Surrogate-model predictions

With surrogate r2SCAN+rVV10, we obtain for Cu(111) [Fm-3m] covered by W(100) [Im-3m] an ideal work of separation of 4.04 J/m2.